| Compound | Symmetry | System | Method | Remark | Result |
|---|---|---|---|---|---|
| Fr3CsRb2Tl2F12 | P43 | - | ML-r²SCAN | - | hole mass 6 m_e |
| CaFeCe2N4 | Cmcm | - | ML-HSE06 | - | predicted band gap 0.2 eV |
| MgC20N2F28 | P-1 | carbon-site molybdenum (MoC) | an ML model of the study of a defect (r2SCAN+rVV10, against HSE06's band edges) | further charges may be stable | defect's formation energy in mid-gap, under the growth that favours it 5.2 eV |
| F-terminated diamond(100) with a Hf5Sn3 overlayer | - | - | ML-r²SCAN | - | interface energy -2.5 J/m² |